Estimated by a model fitted to DFT

formula  functional  remark  W_sep [J/m2]
P4/mmm NbIr(100) on Pm-3m LaMg(110)  estimated r2SCAN+rVV10  -  3.79
CoAl (110) coating on TiO₂ (110) (rutile type)  estimated r2SCAN+rVV10  this method failed a lab check: a work of adhesion's change between two substrates  1.31